A fitted model's guesses for materials that may not exist (not simulated directly)

formula; symmetry; method; conduction-band effective mass [m0]
K2Rb9Cu2HgSb6Au4; Cmce; ML-r2SCAN+rVV10; 0.82